# Output of a DFT surrogate for real and hypothetical materials (not first-principles results)

We ran an ML model of a dielectric-dependent hybrid with spin–orbit coupling on the interface of strontium zirconate with KNb0.25Ta0.75O3 (substrate: CaZr0.5Sn0.5O3(001)) (remark: this method failed a lab check) and found that its conduction band offset ΔE_c (positive if lower in SrZrO3) is -2.1 eV.

We ran ML-r2SCAN+D3 on non-crystalline Si11As13Sb14Se62 (at.%) (remark: a learned potential made the glass) and found that its predicted gap without tail states is 1.8 eV.

We ran ML-r²SCAN on the (101) surface of GeAs3 (space group Fdd2) and found that its γ_surf is 0.3 J m-2.

We ran ML-r²SCAN on ZrNi3B (space group Pm-3m) and found that its bulk modulus B_0 is 202 GPa.

When tetragonal Ca2Cd2SeTe3 (space group P-4m2) is calculated with ML-r2SCAN+rVV10, the formation energy is -1.1 eV/atom.

We ran ML-HSE06 with spin–orbit coupling on the interface of Zn0.875Hg0.125Te with GaSb0.5As0.5 (substrate: GaSb(001)) (remark: this method failed a lab check) and found that its valence band offset ΔE_v (positive if lower in GaAs0.5Sb0.5) is -0.5 eV.

We ran ML-r2SCAN+rVV10 on Pm-3m SrTiO3(100) on F-43m CuI(100) (remark: this method failed a lab check) and found that its work per unit area to separate the interface into two free surfaces is 0.6 J m-2.

When tetragonal CaF10Mg4 (space group I4/m) is calculated with ML-r2SCAN+rVV10, the bulk modulus B_0 is 107 GPa.

We ran ML-r2SCAN+rVV10 on a purple plague (111) contact to 1L gallium telluride and found that its W_ad (unrelaxed) is 0.4 J m-2.

When an arsenic(0001) contact to 1L bismuth oxyiodide is calculated with ML-r2SCAN+rVV10 with HSE06 band edges (remark: this method failed a lab check), the φ_Bn is -0.2 eV.

We ran ML-r2SCAN with HSE06 band edges on Ti3Cu4 on GaN(000-1) (remark: this method failed a lab check) and found that its φ_Bn is 0.5 eV.

We ran ML-r²SCAN on orthorhombic LiO6SbY2 (space group Pnma) and found that its conduction-band effective mass is 0.6 mₑ.

We ran ML-r2SCAN+rVV10 on non-crystalline As31Sb26Te16S27 (at.%) (remark: a learned potential made the glass) and found that its Young's modulus of elasticity is 22 GPa.

We ran ML-r²SCAN on the (100) surface of CuTa2O6 (space group C2/c) and found that its ionization potential is 7.1 eV.

When Cd3Ru on amorphous Al2O3 is calculated with ML-r²SCAN (remark: a learned potential made the glass), the W_sep (unrelaxed) is 0.6 J m-2.

We ran ML-r2SCAN+rVV10 on 2L-Sr2FeO2Br2 (remark: this method failed a lab check) and found that its energy per unit area required to separate the layers is 0.32 J m-2.

When non-crystalline (ZnO)0.593(In2O3)0.198(WO3)0.173(Y2O3)0.037 is calculated with ML-r2SCAN+rVV10 (remark: a learned potential made the glass), the density (d) is 6.4 g/cm³.

When cubic Cl6Cs2HgSr (space group Fm-3m) is calculated with ML-r2SCAN+rVV10, the conduction-band effective mass is 0.5 mₑ.

We ran ML-r²SCAN on Sr8V2BO13 (space group R3m) (remark: without LO-TO splitting) and found that its highest optical phonon frequency at Γ is 1080 cm⁻¹.

We ran ML-r²SCAN on Cu at infinite dilution in hexagonal aluminum (space group P63/mmc) and found that its solution energy relative to the elemental solute is 0.0 eV.

When the bromine interstitial (Br_{i}) in monoclinic yttrium pyrosilicate (space group P21/c) is calculated with an ML model of the study of a defect (r2SCAN, against HSE06's band edges) (remark: further charges may be stable), the formation energy of the defect with the Fermi level at mid-gap, under growth conditions that favour it is 3.5 eV.

When hexagonal Cu3Ge2Mn3Pd (space group P6/mmm) is calculated with ML-r²SCAN, the shear modulus is 49 GPa.

When the Ti2AlC/AlGaN2(10-10) interface is calculated with ML-r²SCAN, the interfacial energy per unit area (γ_int) is -1.3 J m-2.

We ran ML-r²SCAN on the VIr3/Ga2AsP(001) interface and found that its interfacial energy per unit area (γ_int) is 1.0 J m-2.

We ran ML-r2SCAN+rVV10 on Pt(111) on TiSi(210) (FeB structure) (remark: this method failed a lab check) and found that its reversible work per unit area to separate the interface into two free surfaces is 4.6 J m-2.

When non-crystalline As25Te67S8 (at.%) is calculated with ML-r2SCAN+D3 (remark: a learned potential made the glass), the energy of formation per atom is 0.1 eV/atom.

We ran ML-r²SCAN on the monoclinic Al4O7Pb (100) surface (space group C2/c) (from the bulk band edges) and found that its ionization potential is 5.9 eV.

We ran ML-r²SCAN on the tetragonal Al3Y2Zr (112) surface (space group P-4m2) and found that its work function φ is 3.7 eV.

When the (20-1) surface of CoSn2Pd3Au (space group C2/m) is calculated with ML-r²SCAN, the work function φ is 4.6 eV.

When tetragonal Br3O8Pd2Y2Yb3 (space group P42/m) is calculated with ML-r²SCAN, the bulk modulus B_0 is 100 GPa.

We ran ML-HSE06 on the triclinic As2F12Pt (-111) surface (space group P-1) (from the bulk band edges) and found that its ionization potential is 10.4 eV.

When a nitrogen self-interstitial (N_{i}) in monoclinic Ge2Li4MgN6Sr2 (space group C2/m) is calculated with ML-HSE06 (remark: further charges may be stable), the (0/1−) acceptor level above the valence band is 2.2 eV.